Estimates, from a fitted model

Columns: ML-estimated lattice constant c [Å]; ML-estimated volume per atom [Å³/atom]; ML-estimated room-temperature thermal conductivity [W/m·K]; ML-estimated highest phonon frequency [cm-1]
hexagonal yttrium iron sulfide (YFe4S) (P6/mmm): 4.67 14.5 9.0 362
K5Sb2Au (P63/mmc): 20.1 38 0.93 184
YbInAg (P63mc): 6.1 24 24.3 158
tetragonal Cr2SiMo (I4/mmm): 6.3 12.7 39.9 394
rhombohedral Ge2H2O3 (R-3): 11.1 13.4 2.21 2087
tetragonal hafnium iron silicide (Hf4Fe4Si7) (I4/mmm): 5.4 14.1 4.52 451
tetragonal Mn-Pt compound Mn9Pt11 (I4/m): 3.63 14.8 28.2 228
La(HSe)3 (P63/m): 5.9 19.7 1.54 2161
tetragonal cerium copper arsenide (CeCuAs2) (P4/nmm): 9.8 20 7.3 208
tetragonal rubidium beryllium phosphide (RbBe4P3) (P4/mmm): 9.4 16.3 6.5 624
tetragonal Cu-Pd-W compound Cu2.08Pd0.52W (I4/mmm): 10.9 13.2 26.1 281
hexagonal Mg-Mn compound Mg0.8Mn0.2 (P6_3/mmc): 7.0 21 16.9 289
trigonal Al1.57Sb1.43Ni2 (P-3m1): 6.8 16.3 40.3 319
tetragonal Tb-In-Ru compound TbIn2Ru2 (I4/mmm): 10.2 19.7 19.5 246
Sn(In2Rh3)2 (P-6m2): 6.4 17.0 20.4 239
hexagonal calcium rhodium nickel arsenide (CaRh1.2Ni4.8As4) (P-6m2): 4.37 14.4 12.0 306
P3N2O9 (P4bm): 8.5 14.3 3.35 1799
hexagonal K3LaCr3As3O15 (P6_3/m): 10.9 14.2 2.47 911
Sr0.2Ba0.8O (P4/nmm): 6.5 20 1.34 294
rhombohedral calcium sodium niobium oxide (Ca3NaNbO6) (R-3c): 12.1 13.1 1.97 752
NdSmTe (P4/nmm): 12.7 30 7.4 144
rhombohedral cesium yttrium oxide (CsYO2) (R-3m): 19.4 18.4 2.46 471
hexagonal Cu6Ge1.1P1.9 (P-62m): 4.63 13.1 30.2 332
hexagonal V0.05Sb0.9Bi0.1O2 (P6_3/mmc): 13.6 13.7 2.80 827
tetragonal K5Sm4Si4O16F (I-4): 7.1 14.4 1.45 936
hexagonal praseodymium cobalt copper phosphide (Pr2Co3Cu9P7) (P-6): 4.06 14.0 7.1 371
tetragonal Co-Ni-Pt compound Co2NiPt (P4/mmm): 3.91 12.1 98 252
hexagonal erbium gallium antimonide (ErGaSb) (P-62m): 6.1 24 13.4 198
rhombohedral Fe2BH4NCl2O3 (R32): 10.8 12.0 1.97 2709
tetragonal Sr2Cr3(PO)2 (I4/mmm): 17.6 15.7 3.68 531
tetragonal TbN9Fe4Si6 (P4_2/nmc): 7.2 10.6 7.2 904
tetragonal Ho-In-V compound Ho2In8V (P4/mmm): 8.2 23 23.8 191